Estimates, from a fitted model

# ML-estimated band gap energy [eV]; ML-estimated highest zone-centre phonon frequency [THz]
NdPO3 5.11 27.9
Fe0.75Ga0.25Br3 2.07 9.64
Bi2Ta2Sr2As2O15 3.43 28.2
FeGd3O6 (No. 36) 3.38 20.0
Ga2CdDy9La3S22 2.41 11.3
Ag2BaGeSe3S 1.67 10.6
Rb2ZrSe3 1.77 7.99
Mo3Fe2K2O12 1.98 27.8